Machine-learning estimates, not calculations

ML-HSE06 gives Ge on Cu's site next to interstitial C in Cu2O in Pn-3m a binding energy (positive if they attract) (Ge_Cu(0) + C_i(-1) → Ge_Cu–C_i(-1)) of 1.59 eV.
surrogate HSE06 predicts that substitutional silicon on the nitrogen sublattice beside carbon replacing a nitrogen atom in h-BN in P63/mmc has a binding energy (positive if they attract) (C_N(0) + Si_N(+2) → C_N–Si_N(+2)) of 1.62 eV.
ML-estimated HSE06 gives interstitial Co beside a Mo_Ga substitution in wurtzite GaN a neutral complex dissociation energy of 0.84 eV.
ML-estimated HSE06 predicts that Br on S's site next to P on S's site in bulk 2H-MoS2 has an equilibrium binding energy at the conduction band's bottom of 0.39 eV.
ML-HSE06 gives a Si vacancy next to an extra, interstitial F atom in α-quartz SiO2 a stabilization energy of the pair in v_Si(-4) + F_i(-1) → v_Si–F_i(-5) of -1.56 eV.
ML-predicted HSE06 predicts that a nearest-neighbor pair of a magnesium interstitial and lutetium substituting for magnesium in MgO in Fm-3m has an equilibrium binding energy at the conduction band's bottom of 1.1 eV.
ML-predicted HSE06 gives an extra Be atom between lattice sites in the first coordination shell of W on the Hf sublattice in Hf0.5Zr0.5O2 in hafnia's polar orthorhombic form, with Hf and Zr in alternate (001) planes a binding energy associated with W_Hf(-3) + Be_i(-1) → W_Hf–Be_i(-4) of 1.43 eV.
ML-predicted HSE06 gives the K_Si-P_Si complex in 4H-SiC in P63mc a binding energy (positive if they attract) (K_Si(-3) + P_Si(+1) → K_Si–P_Si(-2)) of 1.45 eV.
ML-HSE06 predicts that the 1NN complex of Sc on the La sublattice with the N_O substitutional defect in hexagonal La2O3 in P-3m1 has a binding energy for N_O(+3) + Sc_La(0) → N_O–Sc_La(+3) of 0.97 eV.
ML-estimated HSE06 gives substitutional gallium on the silicon sublattice paired with scandium at a silicon site in zinc-blende SiGe (an ordered alloy) a pair binding energy at total charge -2 of -0.31 eV.
estimated HSE06 gives the nearest-neighbour configuration of an interstitial Cu atom and substitutional Nb on the Hf site in monoclinic HfO2 a neutral-state association energy of 1.23 eV.
surrogate HSE06 gives interstitial Mn next to interstitial Si in silicon a binding energy (positive if they attract) (between neutral defects) of 2.36 eV.
ML-estimated HSE06 predicts that Hf substituting for Ca and one N atom in an interstitial position on neighbouring sites in fluorite CaF2 has an energy lowering upon pairing, Hf_Ca(+2) + N_i(+1) → Hf_Ca–N_i(+3) of -0.59 eV.
ML-HSE06 predicts that the nearest-neighbour configuration of the Ta-on-Si substitution and one Sn atom in place of a host Si atom in β-Si3N4 in P63/m has a binding energy (positive if they attract) (Sn_Si(0) + Ta_Si(-1) → Sn_Si–Ta_Si(-1)) of 1.45 eV.
ML-estimated HSE06 predicts that a single C interstitial paired with N occupying one O site at nearest-neighbour distance in α-Al2O3 in R-3c has a reaction energy gain for N_O(-1) + C_i(-2) → N_O–C_i(-3) of -0.47 eV.
estimated HSE06 gives N at a P site beside Ga on the P site in zinc-blende InP a binding energy (positive if they attract) (between neutral defects) of 0.38 eV.